Surrogate-model predictions

monoclinic ZrO2, nearest-neighbour pair of a single Ba atom replacing Zr and Ti occupying one Zr site by ML-predicted HSE06 => binding energy (positive if they attract) (Ba_Zr(-2) + Ti_Zr(-1) → Ba_Zr–Ti_Zr(-3)) 0 eV
3C-SiC, Cu(i) with charge 0 by ML-predicted HSE06 => migration barrier 1.51 eV
monoclinic HfO2 (P21/c), Cu_i defect directly beside interstitial Cu by ML-predicted HSE06 => binding energy (positive if they attract) (between neutral defects) 1.31 eV
crystalline InGaZnO4, with Ga and Zn ordered in rows, P_i in charge state -1 by ML-estimated r2SCAN => activation energy for migration 1.07 eV
wurtzite GaN (P63mc), K_Ga-N_i complex by estimated HSE06 (remark: shallow levels aren't counted) => -1/-2 ionization level above the VBM 3.18 eV
α-Al2O3, Lu on Al's site next to Zr on Al's site by ML-estimated HSE06 => neutral complex dissociation energy 0.4 eV
alpha-quartz SiO2 (P3221), nearest-neighbor pair of a C_Si substitution and Be at a Si site by estimated HSE06 => binding energy of the pair in charge state +1 1.35 eV
rutile SnO2, complex of substitutional fluorine on the oxygen sublattice and zirconium in place of one tin atom by ML-HSE06 => complex binding energy, F_O(+1) + Zr_Sn(0) → F_O–Zr_Sn(+1) 0.18 eV
sinoite (Si2N2O), one Cl atom in place of a host N atom next to a single F atom replacing N by estimated HSE06 => binding energy associated with Cl_N(+2) + F_N(+2) → Cl_N–F_N(+4) -1.68 eV
zinc-blende AlAs, Sc on Al's site next to Zr on Al's site by ML-estimated HSE06 => binding energy (Fermi level at the valence band's top) 0.08 eV
β-Ga2O3, interstitial Be next to interstitial Co by ML-predicted HSE06 (remark: shallow levels aren't counted) => thermodynamic charge transition level (+3/+1) from the valence band 3.62 eV
wurtzite AlN (P63mc), C_N-N_i complex by ML-predicted HSE06 => energy lowering upon pairing, C_N(0) + N_i(+1) → C_N–N_i(+1) 2.27 eV
ZB GaAs, S on As's site next to interstitial Cu by ML-estimated HSE06 => binding energy associated with S_As(+1) + Cu_i(+1) → S_As–Cu_i(+2) -0.3 eV
zinc-blende GaP, C on P's site next to In on Ga's site by ML-predicted HSE06 => binding energy, neutral complex from neutral partners 0.09 eV
cubic BAs (F-43m), F on As's site next to Si on B's site by estimated HSE06 => binding energy (positive if they attract) (F_As(+1) + Si_B(+1) → F_As–Si_B(+2)) 0.38 eV
bixbyite In2O3, Sn on the In sublattice paired with S substituting for O at nearest-neighbour distance by estimated HSE06 => Fermi-level-dependent binding energy at mid-gap -0.5 eV
tetragonal GeO2, tantalum substituting for germanium next to an extra, interstitial sodium atom by ML-predicted HSE06 => binding energy (positive if they attract) (Fermi level at the conduction band's bottom) -0.24 eV
wurtzite ZnO, As on O's site next to Sr on Zn's site by estimated HSE06 => binding energy (positive if they attract) (between neutral defects) -0.02 eV
beta-Si3N4 (P63/m), Na interstitial and a single Sb atom replacing Si side by side by surrogate HSE06 => binding energy in the neutral charge state 3.46 eV
rutile TiO2, Te on interstitial sites, q = +6 by estimated r2SCAN => diffusion barrier 1.84 eV
zircon-type HfSiO4, interstitial K atom as a nearest neighbour of Nb at a site normally held by Si by ML-predicted HSE06 => defect-pair binding energy for Nb_Si(0) + K_i(+1) → Nb_Si–K_i(+1) 0.35 eV
wurtzite BeO, C atom occupying an O site paired with substitutional Sc on the Be sublattice by ML-estimated HSE06 => binding energy (positive if they attract) (C_O(+2) + Sc_Be(+1) → C_O–Sc_Be(+3)) -0.26 eV
bulk 2H-WSe2, complex of the O_Se substitutional defect and a single In atom replacing W at nearest-neighbour separation by estimated HSE06 => complex binding energy for total charge -2 0.4 eV